# Approximate values from a learned model for materials that may not exist (not simulated directly)

Calculations on Cu2CaGe2O8H2 (P-1) with ML-r2SCAN shifted to the HSE06 gap yield a threshold energy for direct absorption of 1 per micrometer of 4.36 eV.
Calculations on LiYAs2O7 (C2) with ML-r2SCAN shifted to the HSE06 gap yield a threshold energy for direct absorption of 1 per micrometer of 6.12 eV.
With ML-r2SCAN+rVV10 shifted to the HSE06 gap, we obtain for RhMnRbBr6 (P312) a threshold energy for direct absorption of 1 per micrometer of 2.94 eV.
With ML-r2SCAN+rVV10 shifted to the HSE06 gap, we obtain for Rb2TeBr2Cl4 (I4/m) a threshold energy for direct absorption of 1 per micrometer of 3.27 eV.
Calculations on BiAcRa2O6 (R-3) with ML-r2SCAN shifted to the HSE06 gap yield a threshold energy for direct absorption of 1 per micrometer of 3.88 eV.
Calculations on Ge3Se2I2 (P1) with ML-r2SCAN shifted to the HSE06 gap + spin-orbit coupling yield a threshold energy for direct absorption of 1 per micrometer of 1.50 eV.
Calculations on LiBaAsO3 (C2/m) with ML-r2SCAN+rVV10 shifted to the HSE06 gap yield a threshold energy for direct absorption of 1 per micrometer of 4.85 eV.
With ML-r2SCAN shifted to the HSE06 gap, we obtain for Sr2Mg7F18 (P-1) a threshold energy for direct absorption of 1 per micrometer of 9.41 eV.
With ML-r2SCAN shifted to the HSE06 gap, we obtain for Al3HoC3 (P63/mmc) a threshold energy for direct absorption of 1 per micrometer of 1.87 eV.
With ML-r2SCAN+U shifted to the HSE06 gap, we obtain for Ni2Cu2Mn3Ti3Mg2O16 (P3) a threshold energy for direct absorption of 1 per micrometer of 1.85 eV.
Calculations on AgLaTeO (R-3m) with ML-r2SCAN+rVV10 shifted to the HSE06 gap yield a threshold energy for direct absorption of 1 per micrometer of 2.40 eV.
Calculations on PtPbLi4O6 (C2) with ML-r2SCAN shifted to the HSE06 gap yield a threshold energy for direct absorption of 1 per micrometer of 3.66 eV.
With ML-r2SCAN shifted to the HSE06 gap, we obtain for TaLaNaRbO5 (P4/nmm) a threshold energy for direct absorption of 1 per micrometer of 5.96 eV.
Calculations on ordered FrI0.2Br0.8 (Immm) with ML-r2SCAN+rVV10 shifted to the HSE06 gap yield a threshold energy for direct absorption of 1 per micrometer of 4.76 eV.
Calculations on CuGaSeS (Cc) with ML-r2SCAN+rVV10 shifted to the HSE06 gap yield a threshold energy for direct absorption of 1 per micrometer of 1.83 eV.
Calculations on Al3CdSb5 (I41/a) with ML-r2SCAN+rVV10 shifted to the HSE06 gap yield a threshold energy for direct absorption of 1 per micrometer of 1.56 eV.
Calculations on AlCsTeS (Cc) with ML-r2SCAN+rVV10 shifted to the HSE06 gap yield a threshold energy for direct absorption of 1 per micrometer of 3.95 eV.
With ML-r2SCAN shifted to the HSE06 gap, we obtain for CsReF8 (P4/nmm) a threshold energy for direct absorption of 1 per micrometer of 4.06 eV.
With ML-r2SCAN shifted to the HSE06 gap, we obtain for NaScO2 (P63/mmc) a threshold energy for direct absorption of 1 per micrometer of 6.23 eV.
With ML-r2SCAN shifted to the HSE06 gap, we obtain for Ca2HfO4 (Pccn) a threshold energy for direct absorption of 1 per micrometer of 5.91 eV.
With ML-r2SCAN+rVV10 shifted to the HSE06 gap, we obtain for BaKCl3 (Pm-3m) a threshold energy for direct absorption of 1 per micrometer of 6.22 eV.
With ML-r2SCAN shifted to the HSE06 gap, we obtain for BZr3F15 (P21) a threshold energy for direct absorption of 1 per micrometer of 8.14 eV.
Calculations on cubic antiperovskite Mg3PN with ML-r2SCAN shifted to the HSE06 gap yield a threshold energy for direct absorption of 1 per micrometer of 2.59 eV.
With ML-r2SCAN shifted to the HSE06 gap, we obtain for ordered Ba0.5Sr1.5PoO4 (Pccn) a threshold energy for direct absorption of 1 per micrometer of 2.99 eV.
Calculations on CrSrNaH6 (F-43m) with ML-r2SCAN shifted to the HSE06 gap + spin-orbit coupling yield a threshold energy for direct absorption of 1 per micrometer of 4.90 eV.
With ML-r2SCAN shifted to the HSE06 gap, we obtain for NaLaRaH6 (P3) a threshold energy for direct absorption of 1 per micrometer of 4.14 eV.
Calculations on TaScZn2N4 (Pna21) with ML-r2SCAN shifted to the HSE06 gap yield a threshold energy for direct absorption of 1 per micrometer of 4.18 eV.
With ML-r2SCAN shifted to the HSE06 gap, we obtain for Zn2TlLiO4 (I-42m) a threshold energy for direct absorption of 1 per micrometer of 1.80 eV.
Calculations on MoKRbO4 (C2/m) with ML-r2SCAN+rVV10 shifted to the HSE06 gap yield a threshold energy for direct absorption of 1 per micrometer of 6.12 eV.
Calculations on VNbSrO6 (P212121) with ML-r2SCAN shifted to the HSE06 gap yield a threshold energy for direct absorption of 1 per micrometer of 4.45 eV.
With ML-r2SCAN+U+rVV10 shifted to the HSE06 gap, we obtain for InGe2F6 (C2/c) a threshold energy for direct absorption of 1 per micrometer of 3.60 eV.
Calculations on RuAcH5 (Cmcm) with ML-r2SCAN shifted to the HSE06 gap yield a threshold energy for direct absorption of 1 per micrometer of 2.61 eV.